# Neural-network predictions for real and hypothetical materials (not first-principles results)

ML-r2SCAN+rVV10 with HSE06 band edges predicts that a BaCu4S3 (010) [Cmcm]/CaZrO3 (001) [Pnma] stack, fit 2 has a VBM of BaCu4S3 relative to CaZrO3 of 3.18 eV.
ML-r2SCAN predicts that RhCu8 in I4/mmm has a rigidity modulus of 57 GPa.
ML-r2SCAN+rVV10 gives SrBr2O4 (2L) (remark: this method failed a lab check) a W_sep of 0.370 J m⁻².
ML-r2SCAN+rVV10 gives CdO (100) [Fm-3m]/BaMg2Sb2 (10-11) [P-3m1], fit 2 (remark: this method failed a lab check) an ideal work of separation of 1.00 J m⁻².